crystal  space group  theory  density [g/cm³]
ClMgSb3O10  P42nm  ML-r²SCAN+U  5.54